Calculated results with some random noise added

| Compound | Space group | Case | Functional | Remark | Result |
|---|---|---|---|---|---|
| rutile SnO2 | - | single O vacancy in the first coordination shell of the V_Sn defect | approximate HSE06 | v_O–v_Sn can rearrange into a lower defect | -1/-2 level, VBM-referenced 2.24 eV |
| monoclinic HfO2 | P21/c | nearest-neighbor pair of In at a Hf site and Ca substituting for Hf | approximate HSE06 | the host may rearrange around Ca_Hf–In_Hf(0); the host may rearrange around Ca_Hf–In_Hf(-1) | transition level above valence band (0/-1) 1.3 eV |